Properties predicted by machine learning for known or invented materials (not first-principles results).

Calculations on migration of the Ba vacancy in barium carbide (Ba₂C) [R3̄m] (path: the easiest) with ML-r2SCAN+rVV10 on a learned potential's paths yield an activation energy for migration of 0.4 eV. Calculations on AgMnBr3 [R-3] with ML-r2SCAN+U+rVV10 yield a shear elastic modulus of 10 GPa. Calculations on strontium ruthenium boride (SrRuB₄) [Pbam] with ML-r²SCAN yield an intraband plasma frequency of 2.2 eV. Calculations on the (112) surface of Sr₃In₇Sn₄ intermetallic [Immm] with ML-r2SCAN+rVV10 yield an E_surf of 0.6 J/m². Calculations on the (022̄1) surface of Ba₆Gd₂Te₃O₁₈ [R3̄m] with ML-r²SCAN yield an E_surf of 1.1 J/m². Calculations on 1L bismuth selenide contacted by bismuth(011̄2) with ML-r2SCAN+rVV10 with HSE06 band edges (remark: this method failed a lab check) yield an Ec − EF at the interface of -0.8 eV. Calculations on Mg on Ta's site in CsTaB2O6 [Pmn21] with ML-r2SCAN with HSE06 band edges (remark: further charges may be stable) yield a (-1/0) level relative to the valence band maximum of 1.6 eV. With ML-r²SCAN, we obtain for the palladium monosilicide–indium phosphide (100) interface an energy per unit interface area of 0.7 J/m². With an ML model of a learned potential, we obtain for a-La₂O₃–SiO₂–Y₂O₃–TiO₂ (35.7 mol% La₂O₃, 51.7 mol% SiO₂, 4.2 mol% Y₂O₃, 8.4 mol% TiO₂) a density of 4.8 g/cm^3. With ML-r²SCAN, we obtain for a-Al₂O₃–Ta₂O₅–MgO (38.8 mol% Al₂O₃, 26.4 mol% Ta₂O₅, 34.7 mol% MgO) (remark: a learned potential made the glass) an estimated band gap including tail states of 3.9 eV. With ML-r²SCAN, we obtain for ScMg₄Ag₃In₂ intermetallic [P4/mmm] a ΔHf of -0.2 eV atom⁻¹. With ML-r2SCAN+rVV10, we obtain for manganese indium bismuth telluride (MnInBiTe₄) [I4̄m2] a compression modulus of 30 GPa. With ML-r²SCAN, we obtain for barium lanthanum chromium oxide (BaLaCrO₄) [I4mm] (calculated at 300 K) a monoisotopic lattice thermal conductivity of 5 W/m-K. With ML-r²SCAN, we obtain for Ni₂TiGa intermetallic [Fm3̄m] a direction-averaged coefficient of linear thermal expansion (CLTE) at 300 K of 12 ppm/K. With ML-r2SCAN+rVV10, we obtain for F-43m GaSb(110) on C2/m Ga2O3(100) (remark: this method failed a lab check) a work per unit area to separate the interface into two free surfaces of 0.3 J/m². With ML-r²SCAN, we obtain for the (Ca_Zn + Zn_Ca) defect complex in calcium zinc germanide (CaZn₄Ge₂) [P2/m] (charge: 0) a ΔE for site exchange of a nearby atom pair of 1.9 eV. With an ML model of a dielectric-dependent hybrid + spin-orbit coupling, we obtain for the junction between calcium stannate and sodium niobate, coherently strained to (001)-oriented SrTiO₃ (remark: this method failed a lab check) a valence band offset ΔEv (positive if lower in NaNbO₃) of -0.6 eV. With ML-HSE06 + spin-orbit coupling, we obtain for GaAs0.875Sb0.125/AlAs0.625Sb0.375 on InP(110) (remark: this method failed a lab check) a conduction band offset ΔEc (positive if lower in GaAs₀.₈₇₅Sb₀.₁₂₅) of 0.8 eV. Calculations on a-Ta₂₅Cu₁₉Si₄₆H₁₀ (at.%, mass density 2.643 g cm⁻³) with ML-r²SCAN (remark: a learned potential made the glass) yield a static dielectric constant of 18. With ML-r²SCAN, we obtain for the (001) surface of scandium rhodium aluminum oxide (ScRhAl₂O₆) [Pmc2₁] an E_surf of 1.9 J/m². Calculations on Ir4Ge3Si [Pm] with ML-r²SCAN yield a compression modulus of 191 GPa. Calculations on the (0001) surface of LaRh2Sn [P63/mmc] with ML-r²SCAN yield a work function Φ of 2.1 eV. With an ML model of a dielectric-dependent hybrid + spin-orbit coupling, we obtain for BaSn0.75Ge0.25O3/PbZrO3 on PbTiO3(001) (remark: this method failed a lab check) a conduction band offset ΔEc (positive if lower in BaSn₀.₇₅Ge₀.₂₅O₃) of 2.0 eV. Calculations on BeIn₂SiS₄ [P2/c] with ML-r²SCAN yield an electronic contribution to the dielectric constant from r2SCAN of 7.3. Calculations on the (001) surface of Sc₂Pt₂Zn intermetallic [Immm] with ML-RPBE yield a RPBE Ead(OH) of -1.8 eV. With ML-r²SCAN, we obtain for Cu2CoPdGa4 [Amm2] a ΔHf of -0.2 eV atom⁻¹. With ML-HSE06, we obtain for ordered Ba₀.₂₅Sr₀.₂₅Ca₀.₅SiO₃ [C2] a high-frequency dielectric constant of 2.7. With ML-r2SCAN+rVV10, we obtain for amorphous Ca53W47 oxide (remark: a learned potential made the glass) a density of 5.0 g/cm^3. With ML-r2SCAN+rVV10, we obtain for I-42d CuAlS2(101) on Pnma La2TiO5(100), fit 2 (remark: this method failed a lab check) a work per unit area to separate the interface into two free surfaces of 1.4 J/m². With ML-r2SCAN+rVV10, we obtain for the (Ge_K + K_Ge) defect complex in K₈Zn₁₁GeS₁₆ [C2] (charge: 0) a ΔE for site exchange of a nearby atom pair of 1.8 eV. With ML-r²SCAN, we obtain for the (W_Zr + Zr_W) defect complex in zirconium tungsten oxide (Zr₉W₄O₃) [P6₃/mmc] (charge: 0) a ΔE for site exchange of a nearby atom pair of 2.7 eV. Calculations on GaP0.5625Sb0.4375/Hg0.3125Zn0.6875S0.5Se0.5 on Ge(001) with ML-HSE06 + spin-orbit coupling (remark: this method failed a lab check) yield a valence band offset ΔEv (positive if lower in Hg₀.₃₁₂₅Zn₀.₆₈₇₅S₀.₅Se₀.₅) of 1.1 eV.